1. glassy Al21.9Ge12.1Ta3.8O53.5N8.7: an ML model of a learned potential dens. 3.94 g/cc
2. melt-quenched amorphous hafnium-palladium-tantalum (58 at.% Hf, 32 at.% Pd and 10 at.% Ta): ML-r2SCAN (remark: a learned potential made the glass) dens. 13.56 g/cc
3. Lu6In2N in No. 225: ML-HSE06 estimated Eg 0.00 eV
4. SiC in P63mc, Pb on Si's site: ML-r2SCAN (remark: further charges may be stable) acceptor ionization energy (0/1−) 2.95 eV
5. glassy Si26.2B7.8Zr3O49.2N13.9: ML-r2SCAN (remark: a learned potential made the glass) zero-frequency dielectric constant 5.26
6. Se in Ti at 400 K: ML-r2SCAN ΔG_seg at grain boundaries -0.61 eV
7. La2O3 (110) [Ia-3]/CsPbBr3 (110) [Pm-3m] interface, fit 2: ML-r²SCAN+rVV10 with HSE06 band edges VBO (La2O3 relative to CsPbBr3) -1.89 eV
8. Sc3Ag3Pd8Pt4 in No. 107: ML-r2SCAN bulk elastic modulus 164 GPa
9. In0.25Al0.0625Ga0.6875Sb/Al0.4375Ga0.5625As0.3125Sb0.6875 heterojunction on GaSb(110): ML-HSE06 with spin–orbit coupling (remark: this method failed a lab check) CBO (Al0.4375Ga0.5625As0.3125Sb0.6875 relative to In0.25Al0.0625Ga0.6875Sb) -0.04 eV
10. HfSiS (001) [P4/nmm]/HfZrO4 (101) [P-1] [baddeleyite (-101)] stack: ML-r²SCAN+rVV10 with HSE06 band edges (remark: this method failed a lab check) barrier height ΦBn 2.01 eV
11. Ba2Ni12Si5 in No. 166, paired Si-on-Ni and Ni-on-Si antisites, charge: 0: ML-r2SCAN ΔE for site exchange of a nearby atom pair 1.51 eV
12. Ba2Be6In2Se9S2 in No. 121, (102) facet: ML-r²SCAN+rVV10 E_vac − E_VBM 5.65 eV